Surrogate-model predictions

According to estimated HSE06, As on Si's site next to interstitial Li in silicon has a reaction energy gain for As_Si(+1) + Li_i(+1) → As_Si–Li_i(+2) of -0.47 eV.
According to ML-HSE06, a Ti_Hf substitution beside boron at a zirconium site in HfZrO4 (Pc) (an ordered alloy) has a binding energy of the complex formed via B_Zr(-1) + Ti_Hf(0) → B_Zr–Ti_Hf(-1) of 0.37 eV.
At the estimated HSE06 level, one I atom in place of a host O atom directly beside Zn on the Si sublattice in alpha-quartz SiO2 shows a binding energy (positive if they attract) (I_O(+1) + Zn_Si(0) → I_O–Zn_Si(+1)) of 4.11 eV.
According to surrogate HSE06, the Ge_Si-P_Si pair in zircon, ZrSiO4 has a binding energy (positive if they attract) (Fermi level at the valence band's top) of -0.14 eV.